Predictions of a model fitted to DFT for real and hypothetical materials

Compound	Space group	Functional	Result
tetragonal ZrIrY2C	P4/mmm	ML-r2SCAN	spectral position of the reflectivity minimum 517 nm
tetragonal FeInAl12Mn2Sr	P4mm	ML-r2SCAN	Im ε_inter at ħω = 5 eV 7.50
trigonal Fr3BS3	P31m	ML-r2SCAN	maximum polar LO phonon wavenumber 829 cm-1
(010) orthorhombic NdLiC2O6 surface	Pmc21	ML-r2SCAN	energy of occupied surface states above the valence band maximum 0.57 eV
YAlCd2AgAuS6	P-1	ML-r2SCAN	phonon free energy F_ph(200 K) 6.3 meV/atom
orthorhombic Ga5ZnSn2	Cmcm	ML-r2SCAN	Im ε_inter at ħω = 0.75 eV 130
orthorhombic Pd5CuSc6	Cmmm	ML-r2SCAN	ρλ along the worst axis 9.9 ×10⁻¹⁶ Ω m²
P4/nmm BiOBr(001) on P-4m2 InGaP2(001) [zincblende (100)]	-	ML-r2SCAN+rVV10 with HSE06 band edges	conduction band offset of BiOBr with respect to InGaP2 -1.92 eV
orthorhombic YbLaSe3	Cmcm	ML-r2SCAN+rVV10	speed of sound (longitudinal) 3.80 km/s
orthorhombic Sn3Zn2Ga3	Cmcm	ML-r2SCAN	min. plasma freq. 6.20 eV
Ca3UO6	P21/c	ML-r2SCAN shifted to the HSE06 gap	real refractive index (589 nm) 1.97
orthorhombic Co2BaO4	Pmmn	ML-r2SCAN+U and HSE06	maximum polar LO phonon wavenumber 696 cm-1